ML-r²SCAN+rVV10 predicts that Ca–C–H glass (5 at.% Ca, 60 at.% C and 35 at.% H, 1.927 g/cc) (remark: a learned potential made the glass) has an elastic modulus (E) of 127 GPa.
ML-HSE06 hybrid DFT predicts that Cs$_{3}$OF (space group P2$_{1}$/m, No. 11) has a predicted energy gap of 2.41 eV.
ML-r²SCAN+D3 gives Al–Se glass (24 at.% Al and 76 at.% Se) (remark: a learned potential made the glass) a ΔE$_{f}$ of -0.39 eV atom⁻¹.
ML-r²SCAN+rVV10 gives SrAg$_{2}$SiS$_{4}$ (space group I$\bar{4}$2m, No. 121) an E$_{form}$ of -1.03 eV atom⁻¹.
ML-r2SCAN meta-GGA gives Pd$_{19}$Si$_{12}$ (space group P4mm, No. 99) an E$_{form}$ of -0.58 eV atom⁻¹.
ML-r²SCAN+rVV10 predicts that AgGe$_{2}$Te$_{3}$ (space group P$\bar{3}$m1, No. 164) has a predicted energy gap of 0.00 eV.
ML-r2SCAN meta-GGA predicts that La$_{2}$Sc$_{2}$Cr$_{7}$Mo (space group I4mm, No. 107) has a predicted energy gap of 0.00 eV.
ML-r2SCAN meta-GGA predicts that TiIrPt (space group Imm2) has a bulk elastic modulus of 263 GPa.
ML-r²SCAN+rVV10 predicts that Ba$_{3}$Sr$_{2}$Sb$_{2}$As$_{2}$ (space group C2/m, No. 12) has an E$_{form}$ of -1.27 eV atom⁻¹.
ML-r²SCAN+U gives PO$_{2}$ (space group Imm2, No. 44) an effective mass (holes) of 1.80 m_e.
ML-r2SCAN meta-GGA gives Nb$_{8}$Co$_{3}$CuO$_{24}$ (space group P2$_{1}$, No. 4) (remark: without LO-TO splitting) a highest optical phonon frequency at Γ of 879 cm⁻¹.
ML-r2SCAN meta-GGA gives CsBa$_{2}$(BO$_{3}$)Br$_{2}$ (space group R32, No. 155) (at 300 K) a lattice contribution to thermal conductivity in the isotopically pure limit of 0.75 W/m-K.
ML-r2SCAN meta-GGA gives Ta$_{4}$ReIr$_{2}$W (space group Cm, No. 8) a bulk elastic modulus of 285 GPa.
ML-r2SCAN meta-GGA gives HoCuAs$_{2}$ (space group Cm, No. 8) a plasma frequency of 4.40 eV.
ML-r²SCAN+rVV10 predicts that MgPb (space group R$\bar{3}$m, No. 166) has a predicted energy gap of 0.00 eV.
ML-r²SCANh gives a neutral oxygen-site vacancy (VO) in Sc$_{2}$Al$_{3}$Pd$_{2}$Pt$_{3}$O$_{10}$ (space group Pm, No. 6) (O-rich) an E$_{f}$ of 4.01 eV.
ML-r2SCAN meta-GGA predicts that a neutral V vacancy in Ti2V2Rh (space group I4/mmm) (V-rich) has an E$_{f}$ of 2.19 eV.
ML-r²SCAN+rVV10 with HSE06 band edges gives P-62m TaN(10-11) on R-3m Bi4Te3(10-11) (remark: this method failed a lab check) a Schottky barrier height for electrons of -0.04 eV.
ML-r²SCAN+rVV10 with HSE06 band edges predicts that B2 YbIn(110)/cubic ZnS(110) (remark: this method failed a lab check) has a Schottky barrier height for electrons of 1.09 eV.
ML-r2SCAN meta-GGA predicts that SrCdO2 (space group #62) has an effective mass (holes) of 1.60 m_e.
ML-r2SCAN meta-GGA predicts that a neutral lithium-site vacancy (v$_{Li}$) in lithium trivanadate (space group P2$_{1}$/m, No. 11) (Li-rich) has an E$_{f}$ of 5.68 eV.
ML-r2SCAN meta-GGA predicts that Se6BiTe (space group P4/mmm) has an E$_{form}$ of 0.03 eV atom⁻¹.
ML-r²SCAN+rVV10 gives C$_{6}$H$_{5}$O$_{7}$PSSn$_{2}$ (space group P$\bar{1}$, No. 2) a bulk elastic modulus of 18.4 GPa.
ML-r2SCAN meta-GGA predicts that a neutral tungsten-site vacancy (VW) in K$_{2}$WO$_{2}$(P$_{2}$O$_{7}$) (space group C2/c, No. 15) (W-rich) has an E$_{f}$ of 13.95 eV.
ML-r2SCAN meta-GGA predicts that Pd$_{5}$PtSnSi$_{2}$ (space group P2$_{1}$2$_{1}$2$_{1}$, No. 19) has a predicted energy gap of 0.00 eV.
ML-r2SCAN meta-GGA predicts that Mn$_{3}$Be$_{9}$Si (space group P6$_{3}$/mmc, No. 194) has a mean linear CTE at 300 K of 11.7 ×10⁻⁶ K⁻¹.
ML-r2SCAN meta-GGA gives TaWO$_{x}$ glass (Ta:W = 98:2) (remark: a learned potential made the glass) an ε(0) of 19.4.
ML-r²SCAN+rVV10 predicts that an Ir(111)/LaInO$_{3}$(100) stack (remark: this method failed a lab check) has a W$_{sep}$ of 1.81 J/m².
ML-r2SCAN meta-GGA gives non-crystalline Fe–Nb–Si (69 at.% Fe, 7 at.% Nb and 24 at.% Si) (remark: a learned potential made the glass; the modulus is about 15% above a fully relaxed glass's) an elastic modulus (E) of 160 GPa.
ML-r²SCANh gives SrVHO$_{2}$ (space group P4/mmm, No. 123) a static relative permittivity of 19.8.
ML-HSE06 hybrid DFT predicts that Ni on Zn's site in ZnAl10O16 (space group R3m) (remark: further charges may be stable) has a trap level E$_{t}$ − E$_{v}$ (0/-) of 5.08 eV.
ML-r2SCAN meta-GGA gives La$_{4}$Pt$_{3}$Rh (space group I4/mmm, No. 139) an E$_{form}$ of -1.08 eV atom⁻¹.